Machine-learning estimates, not calculations

Task: estimate the ML-r²SCAN+rVV10 result for VB2(10-12)/Cu3Au(100).
Answer: W_sep 3.85 J m⁻²

Q: What does ML-r²SCAN+rVV10 give for BaMg2As2(0001)/BeS(111)B?
A: The W_sep is 0.87 J m⁻².

Task: estimate the ML-r²SCAN+rVV10 result for NiAs(10-11)/Nb6C5(021).
Answer: W_sep 3.02 J m⁻²

Task: estimate the ML-r²SCAN+rVV10 result for the Nb(110)/BaO-terminated BaSnO3(001) interface (remark: this method failed a lab check: a work of adhesion's change between two substrates).
Answer: W_sep 1.15 J m⁻²

Q: What does ML-r²SCAN+rVV10 give for P63/mmc Hf(10-11) on F-43m SiC(100) (remark: this method failed a lab check: work of separation)?
A: The W_sep is 5.8 J m⁻².

Q: What does ML-r²SCAN+rVV10 give for Pnma NiSi(001) on Fm-3m Al(110)?
A: The W_sep is 2.53 J m⁻².

Task: estimate the ML-r²SCAN+rVV10 result for Pm-3m TbZn(110) on Cmc21 BaZnF4(010) (remark: this method failed a lab check: work of separation).
Answer: W_sep 0.92 J m⁻²

Task: estimate the ML-r²SCAN+rVV10 result for P42/mnm CrO2(110) on Cmcm SrSn(010).
Answer: W_sep 2.22 J m⁻²